Estimated by a model fitted to DFT

4H-SiC, one As atom in place of a host C atom in the first coordination shell of Sn on the Si sublattice by ML-predicted HSE06 => binding energy (positive if they attract) (between neutral defects) -0.35 eV
α-quartz SiO2 (P3221), nearest-neighbor pair of a Cu interstitial and N in place of one O atom by ML-HSE06 => reaction energy gain for N_O(-1) + Cu_i(+1) → N_O–Cu_i(0) 2.01 eV
polar orthorhombic HfO2, extra, interstitial Cu atom beside In in place of one Hf atom by ML-HSE06 => charge-neutral pair binding energy 4.94 eV
wurtzite AlN, nearest-neighbor pair of a W_Al substitution and a Sc atom occupying an Al site by ML-predicted HSE06 => binding energy (positive if they attract) (Sc_Al(0) + W_Al(+3) → Sc_Al–W_Al(+3)) -0.04 eV
cubic BN, complex of a C atom occupying a N site and Ta on the B site by surrogate HSE06 => binding energy (positive if they attract) (C_N(-1) + Ta_B(+1) → C_N–Ta_B(0)) 1.14 eV
In0.5Ga0.5As, with In and Ga in alternate (001) planes (the real alloy is mostly random), nearest-neighbor pair of a chlorine interstitial and rhenium at a gallium site by estimated HSE06 => stabilization energy of the pair in Re_Ga(0) + Cl_i(+1) → Re_Ga–Cl_i(+1) 0.84 eV
cubic Sc2O3 (Ia-3), Cu on Sc's site next to Si on Sc's site by ML-estimated HSE06 => energy lowering upon pairing, Cu_Sc(-1) + Si_Sc(+1) → Cu_Sc–Si_Sc(0) 0.82 eV
hexagonal La2O3, Cu_La-F_i pair by surrogate HSE06 => binding energy of the -1 complex 0.98 eV